Learned estimates of DFT results (not calculations)

[ML-r2SCAN+rVV10 with HSE06 band edges] GaSi2As in Pmn21, Si on As's site, in the growth that favours it most (remark: further charges may be stable): charge-state 0 formation energy (EF at the VB maximum) = 0.7 eV